Learned estimates of DFT results for possibly hypothetical materials

Compound; Space group; Method; Result
rhombohedral CaLa4ZnCo2O12; No. 148; ML-r2SCAN+U and HSE06; electronic part of the relative permittivity (ε_el) 5.60
orthorhombic Co2Mn2O5 (cobalt manganese oxide); No. 62; ML-DFT (r2SCAN); electronic part of the relative permittivity at the r²SCAN level 6.99
MgBeSe2; Cm; ML-hybrid DFT (HSE06); electronic part of the relative permittivity (ε_el) 4.87
BaPaTaO6; P312; ML-DFT (r2SCAN); electronic part of the relative permittivity at the r²SCAN level 3.74
AlAg7Y8O16; C2/m; ML-DFT (r2SCAN); electronic part of the relative permittivity at the r²SCAN level 4.92
rhombohedral Mg5SeO4; No. 166; ML-DFT (r2SCAN); electronic part of the relative permittivity at the r²SCAN level 3.75
triclinic K9Si3Ni4RhO16; No. 2; ML-hybrid DFT (HSE06); electronic part of the relative permittivity (ε_el) 2.86
Ag2MnSnTe4; I-4; ML-r2SCAN and HSE06; electronic part of the relative permittivity (ε_el) 9.0
Na3AgS2; Ibam; ML-DFT (r2SCAN); electronic part of the relative permittivity at the r²SCAN level 3.84
orthorhombic K3Na21S8Cl8; No. 17; ML-DFT (r2SCAN); electronic part of the relative permittivity (ε_el) 2.88
LiSrP; P63/mmc; ML-r2SCAN and r2SCAN+rVV10; electronic part of the relative permittivity (ε_el) 6.96
monoclinic KNb13O33 (potassium niobium oxide); No. 12; ML-hybrid DFT (HSE06); electronic part of the relative permittivity (ε_el) 4.23